Estimates, from a fitted model

Columns: ML-estimated highest zone-centre phonon frequency [cm⁻¹]; ML-estimated polycrystalline bulk modulus [GPa]
Mn2B3: 875, 220
CaS2: 480, 62
K6Sm2Mn3I18Br6: 196, 13.4
Sr3GaP: 220, 34.0
ScH3: 1573, 89
EuAl2P2: 426, 66
Te2Au2O7: 787, 77
LiPtC2: 1925, 85
CsY3GaH8N7: 2752, 53
AlS: 478, 31.9
CrGe2: 268, 118
Li3Tb3W2O12: 821, 126
In0.39Ga0.61N: 698, 164
Fe0.25Ca0.75O2H2 (P-3m1): 3644, 50
CeMnPb9Br6O9: 516, 41.3
Sc2H6Mo3O12 (R3c): 2315, 85